Crystal	Symmetry	Functional	Result
Ba6Ni4S5O5	P-3m1	ML-r2SCAN+U and HSE06	clamped-ion dielectric permittivity ε(∞) 4.86
Sr2PbI2Cl4O18	P1	ML-r2SCAN	ε_elec from r2SCAN 3.08
Cs2Tl8Al10SnGe9O40	P-4	ML-HSE06	clamped-ion dielectric permittivity ε(∞) 2.89
BaMgCr2O8	P-3m1	ML-HSE06	clamped-ion dielectric permittivity ε(∞) 3.15
RbBiSe2	Fd-3m	ML-r2SCAN	ε_elec from r2SCAN 8.5
Mg5PdV12O36	P-1	ML-r2SCAN	clamped-ion dielectric permittivity ε(∞) 4.89
Sc2AlMo3O9	P1	ML-HSE06	clamped-ion dielectric permittivity ε(∞) 4.87
BaAlBO4	Cm	ML-HSE06	clamped-ion dielectric permittivity ε(∞) 2.82
Ca2Cu(HSeO3)2(SeO3)2	P4/mmm	ML-HSE06	clamped-ion dielectric permittivity ε(∞) 3.00
NaSiTaO5	P-1	ML-HSE06	clamped-ion dielectric permittivity ε(∞) 3.30
LiTlBr4	I-4	ML-r2SCAN	ε_elec from r2SCAN 3.65
ZnAuF3	P42/mmc	ML-r2SCAN	clamped-ion dielectric permittivity ε(∞) 3.42
ZrPb2O6	C2/m	ML-r2SCAN	ε_elec from r2SCAN 5.66
Cs2Ca3Se4	Ibam	ML-r2SCAN+rVV10 and HSE06	clamped-ion dielectric permittivity ε(∞) 3.74
manganese orthotitanate	Imma	ML-HSE06	clamped-ion dielectric permittivity ε(∞) 4.77
Lu3La5O12	I-43m	ML-r2SCAN	ε_elec from r2SCAN 4.08
ScTaS4	P2/m	ML-HSE06	clamped-ion dielectric permittivity ε(∞) 9.3
RbBa2GdMgCl10	I222	ML-r2SCAN and r2SCAN+rVV10	clamped-ion dielectric permittivity ε(∞) 2.89
K8La3AlO10	R-3m	ML-r2SCANh	clamped-ion dielectric permittivity ε(∞) 2.97
MgZn2SeO6	C2/c	ML-r2SCAN	clamped-ion dielectric permittivity ε(∞) 3.82
Na2Cd(SeO3)2	R-3m	ML-r2SCAN	clamped-ion dielectric permittivity ε(∞) 3.04
CrO(PO4)	P-1	ML-r2SCAN+U and HSE06	clamped-ion dielectric permittivity ε(∞) 4.00
La2FeBO6	P21/c	ML-HSE06	clamped-ion dielectric permittivity ε(∞) 4.62
BaZnSnSe4	I-4	ML-r2SCAN	clamped-ion dielectric permittivity ε(∞) 6.00